According to an ML model of the study of a defect (r²SCAN, against HSE06's band edges), an interstitial manganese atom (Mn_i) in Be27PoS26 (P3m1) (remark: further charges may be stable) has a defect formation energy E_f (E_F at midgap, most favorable chemical potentials) of 3.44 eV.
At the ML-r²SCAN with HSE06 band edges level, chlorine on the oxygen site (Cl_O) in sodium metaphosphate (NaPO3) (P-1) (under the most favorable growth conditions for the defect) (remark: further charges may be stable) shows a defect formation energy E^f for a mid-gap Fermi level of 1.80 eV.
According to ML-r²SCAN with HSE06 band edges, an oxygen self-interstitial (O_i) in zirconium molybdate phosphate (Zr2MoO4(PO4)2) (C2) (under the most favorable growth conditions for the defect) (remark: further charges may be stable) has a defect formation energy E^f for a mid-gap Fermi level of 2.71 eV.
At the ML model of the study of a defect (r²SCAN, against HSE06's band edges) level, interstitial H in BaSrO2 (R-3m) (remark: further charges may be stable) shows a defect formation energy E_f (E_F at midgap, most favorable chemical potentials) of 0.50 eV.
At the ML-r²SCAN with HSE06 band edges level, Cl on N's site in Ba3Si6O12N2 (Cm) (in the growth that favours it most) (remark: further charges may be stable) shows a defect formation energy E^f for a mid-gap Fermi level of 2.78 eV.
At the ML-r²SCAN with HSE06 band edges level, hafnium on the yttrium site (Hf_Y) in Cs3Y(PO4)2 (P2_1) (under the most favorable growth conditions for the defect) (remark: further charges may be stable) shows a defect formation energy E^f for a mid-gap Fermi level of -0.71 eV.
At the ML model of the study of a defect (r²SCAN, against HSE06's band edges) level, interstitial H in Cd2Nb2O7 (Fd-3m) (remark: further charges may be stable) shows a defect formation energy E_f (E_F at midgap, most favorable chemical potentials) of -0.42 eV.
At the ML-r²SCAN with HSE06 band edges level, Pd on Ge's site in CdGeP2 (I-42d) (in the growth that favours it most) (remark: further charges may be stable) shows a defect formation energy E^f for a mid-gap Fermi level of 2.17 eV.